Surrogate-model predictions

{"compound": "Mo(110)/ZnF2(110) (rutile structure) interface", "method": "estimated r2SCAN+rVV10", "remark": "this method failed a lab check: a work of adhesion's change between two substrates", "work of separation [J/m²]": 1}
{"compound": "ScAs(100) [Fm-3m] on top of Sc5Ge3(10-10) [P6_3/mcm]", "method": "estimated r2SCAN+rVV10", "work of separation [J/m²]": 2}
{"compound": "NbGa3(112) [I4/mmm] on top of GeTe(11-20) [R3m]", "method": "estimated r2SCAN+rVV10", "remark": "this method failed a lab check: work of separation", "work of separation [J/m²]": 1.1}
{"compound": "Fm-3m Yb(100) on I41/a SrMoO4(001)", "method": "estimated r2SCAN+rVV10", "remark": "this method failed a lab check: work of separation", "work of separation [J/m²]": 1.2}
{"compound": "P63/m Nb3Se4(10-10) on Pm-3m YAg(110)", "method": "estimated r2SCAN+rVV10", "work of separation [J/m²]": 1.9}
{"compound": "V3B2(110) [P4/mbm] on top of Tm(10-11) [P6_3/mmc]", "method": "estimated r2SCAN+rVV10", "work of separation [J/m²]": 3.9}
{"compound": "TaMoN(001) [P4/nmm] on top of AuSn4(010) [Ccce]", "method": "estimated r2SCAN+rVV10", "work of separation [J/m²]": 1.1}
{"compound": "NdSe(100) [Fm-3m] on top of In(101) [I4/mmm]", "method": "estimated r2SCAN+rVV10", "work of separation [J/m²]": 1.1}